Within ML-r2SCAN+rVV10 with HSE06 band edges, Ba2ZnBi2(010) on RbTmO2(0001) (remark: 4f levels left out) is found to have a valence-band edge of Ba2ZnBi2 above that of RbTmO2 of 0.36 eV. Within ML-r2SCAN+rVV10 with HSE06 band edges, Cu2ZnSiTe4(110) on SrCO3(101) is found to have a valence-band edge of Cu2ZnSiTe4 above that of SrCO3 of 2.88 eV. PtP2(100) on Ca2AsI(10-14) was studied in ML-r2SCAN+rVV10 with HSE06 band edges, where its valence-band edge of PtP2 above that of Ca2AsI equals 0.18 eV. LiRhO2(0001) on SrZnO2(001) was studied in ML-r2SCAN+rVV10 with HSE06 band edges, where its valence-band edge of LiRhO2 above that of SrZnO2 equals 1.15 eV. R-3m LiCoO2(10-14) on P-3m1 Ag2BaS2(0001) was studied in ML-r2SCAN+rVV10 with HSE06 band edges, where its valence-band edge of LiCoO2 above that of Ag2BaS2 equals -0.88 eV. Within ML-r2SCAN+rVV10 with HSE06 band edges, CaGa2As2(10-14) on Bi2O2Se(103) is found to have a valence-band edge of CaGa2As2 above that of Bi2O2Se of 2.07 eV. ScPtSb(110) on ScNbO4(010) was studied in ML-r2SCAN+rVV10 with HSE06 band edges, where its valence-band edge of ScPtSb above that of ScNbO4 equals 4.48 eV. ThOS(001) on zinc-blende BN(110) was studied in ML-r2SCAN+rVV10 with HSE06 band edges, where its valence-band edge of ThOS above that of BN equals 0.78 eV. Within ML-r2SCAN+rVV10 with HSE06 band edges, P63/mmc WS2(0001) on Fd-3m ZnAl2S4(100) is found to have a valence-band edge of WS2 above that of ZnAl2S4 of 2.24 eV. SrCuAs(0001) on RbErS2(0001) was studied in ML-r2SCAN+rVV10 with HSE06 band edges (remark: 4f levels left out), where its valence-band edge of SrCuAs above that of RbErS2 equals 2.52 eV. MgCO3(10-14) on WS2(0001) was studied in ML-r2SCAN+rVV10 with HSE06 band edges, where its valence-band edge of MgCO3 above that of WS2 equals -3.13 eV. Pnma PbBi2S4(001) on P42/mnm MgTa2O6(101) was studied in ML-r2SCAN+rVV10 with HSE06 band edges, where its valence-band edge of PbBi2S4 above that of MgTa2O6 equals 1.88 eV. P-1 In4Sn3O12(01-1) on P63/m Sr3GaN3(10-11) was studied in ML-r2SCAN+rVV10 with HSE06 band edges, where its valence-band edge of In4Sn3O12 above that of Sr3GaN3 equals -2.38 eV. cubic C(111) on La2O2S(0001) was studied in ML-r2SCAN+rVV10 with HSE06 band edges, where its valence-band edge of C above that of La2O2S equals 0.96 eV. Within ML-r2SCAN+rVV10 with HSE06 band edges, F-43m InP(110) on R-3m SrZrN2(10-14) is found to have a valence-band edge of InP above that of SrZrN2 of -0.03 eV. Within ML-r2SCAN+rVV10 with HSE06 band edges, CaF2(110) on Ba2ZnN2(001) is found to have a valence-band edge of CaF2 above that of Ba2ZnN2 of -6.22 eV. Within ML-r2SCAN+rVV10 with HSE06 band edges, Sr2TiO4(001) on AuBr(001) is found to have a valence-band edge of Sr2TiO4 above that of AuBr of 0.33 eV. Within ML-r2SCAN+rVV10 with HSE06 band edges, P63/mmc BaAgSb(0001) on Fm-3m AgBr(100) is found to have a valence-band edge of BaAgSb above that of AgBr of 2.05 eV. Within ML-r2SCAN+rVV10 with HSE06 band edges, P63/mmc InGaO3(10-12) on Fm-3m SnTe(100) is found to have a valence-band edge of InGaO3 above that of SnTe of -3.98 eV. Within ML-r2SCAN+rVV10 with HSE06 band edges, TlInS2(0001) on Si(100) is found to have a valence-band edge of TlInS2 above that of Si of -0.01 eV. Within ML-r2SCAN+rVV10 with HSE06 band edges, Pnma GeS(100) on R-3m NaTmS2(10-14) (remark: 4f levels left out) is found to have a valence-band edge of GeS above that of NaTmS2 of 1.02 eV. t-HfO2(100) on CuInSe2(101) was studied in ML-r2SCAN+rVV10 with HSE06 band edges, where its valence-band edge of HfO2 above that of CuInSe2 equals -3.03 eV. Within ML-r2SCAN+rVV10 with HSE06 band edges, PbZrO3(001) on rhombohedral Al2O3(11-23), fit 2 is found to have a valence-band edge of PbZrO3 above that of Al2O3 of 1.10 eV. Within ML-r2SCAN+rVV10 with HSE06 band edges, HoN(100) on Si(110) (remark: 4f levels left out) is found to have a valence-band edge of HoN above that of Si of -0.47 eV.